compound	symmetry	system	method	remark	result
single-layer InSe/Zn (0001)	-	-	ML-r2SCAN+rVV10 with HSE06 band edges	this method failed a lab check	Schottky barrier Φ<sub>n</sub> 0.2 eV
Mn2CH	P3m1	(10-11) surface	ML-DFT (r2SCAN)	-	specific surface energy 1.4 J/m^2
Y<sub>2</sub>GaAl<sub>3</sub>	No. 25	(110) face	an ML model of the study of adsorption in HSE06 (starting from r2SCAN's structures)	-	hydrogen adsorption energy calculated with the HSE06 hybrid functional -0.7 eV
Ti<sub>6</sub>MnIn<sub>2</sub>	No. 189	(0001) face	ML-DFT (r2SCAN)	-	work function 3.5 eV
a-Sn<sub>0.74</sub>Zn<sub>0.13</sub>Ge<sub>0.13</sub>O<sub>1.87</sub>	-	-	ML-r2SCAN+rVV10	a learned potential made the glass	mass density 6.2 g/cm³
RbCuS	No. 129	-	ML-DFT (r2SCAN)	-	ion-clamped dielectric constant (r²SCAN) 5.0
AgCu<sub>2</sub>VSe<sub>4</sub>	No. 111	-	ML-r2SCAN+rVV10	-	predicted bandgap energy 0.9 eV
Ba<sub>2</sub>SnAs<sub>4</sub>	No. 122	-	ML-DFT (r2SCAN)	-	bulk modulus B 37 GPa
amorphous zirconium hafnium yttrium oxynitride (Hf/(Zr+Hf+Y) = 0.33, Y/(Zr+Hf+Y) = 0.21, N/(N+O) = 0.08)	-	-	ML-r2SCAN with HSE06's shift	a learned potential made the glass; this method failed a lab check	predicted Tauc gap 4.2 eV
Y<sub>2</sub>ONi<sub>2</sub>	No. 127	-	ML-DFT (PBEsol)	-	predicted bandgap energy 0.0 eV
a-Se<sub>0.59</sub>Si<sub>0.24</sub>Ag<sub>0.12</sub>Sb<sub>0.05</sub>	-	-	ML-r2SCAN+rVV10	a learned potential made the glass	mass density 4.3 g/cm³
Rb<sub>3</sub>Cu<sub>3</sub>Ta<sub>5</sub>ReO<sub>21</sub>	No. 55	-	ML-r2SCANh	-	formation energy per atom -2.4 eV/atom